Surrogate-model predictions for real and hypothetical materials:

ML-HSE06 predicts that GaMnScSr$_3$S$_7$ in Pmn2$_1$, #31 has an ε$_∞$ of 5.14.
ML-r²SCAN gives VCsSe$_2$ in P$\bar{1}$, #2 (remark: without LO-TO splitting) a highest phonon wavenumber at q = 0 (without LO–TO splitting) of 346 cm⁻¹.
an ML model of a dielectric-dependent hybrid with spin–orbit coupling predicts that the BaSnO$_3$–LaGaO$_3$ heterointerface on a (001) KTaO$_3$ substrate (remark: this method failed a lab check) has a conduction band step from BaSnO$_3$ to LaGaO$_3$ of 2.48 eV.
ML-r2SCAN+rVV10 gives the (111) CeLi$_2$Ba$_2$Ge$_6$N$_{10}$ surface in P$\bar{1}$, #2 (from the bulk band edges) an ionization energy of 2.95 eV.